Surrogate-model predictions

We ran ML-predicted r2SCAN+rVV10 on orthorhombic Ag2SO4(011) deposited on orthorhombic CaZrO3(100) and found that its W_sep is 1.4 J/m2.